These calculated values have been blurred a little, so none is exact.

Using approximate DFT-r2SCAN, we find that the segregation energy at the most favorable site for the Nb impurity in Pt at T = 400 K is about -0.28 eV.
The short answer is that the approximate DFT-r2SCAN segregation energy at the most favorable site for the K impurity in W at T = 700 K is about -3.5 eV.
Method: approximate DFT-r2SCAN; property: segregation energy at the most favorable site; structure: La in hcp Co at 500 K; value: -0.4 eV.
The table lists the approximate DFT-r2SCAN segregation energy at the most favorable site for Si in Ru at 400 K as about -0.80 eV.
Checked the approximate DFT-r2SCAN segregation energy at the most favorable site for Si in Pt at 450 K and got about -1.3 eV.
Approximate DFT-r2SCAN | the Te impurity in HCP Co at T = 550 K | segregation energy at the most favorable site | -0.68 eV
Our approximate DFT-r2SCAN estimate of the segregation energy at the most favorable site for Ir in Ag at 550 K is -0.4 eV.
The approximate DFT-r2SCAN result for the segregation energy at the most favorable site of vanadium in Ta at 900 K is -0.71 eV.
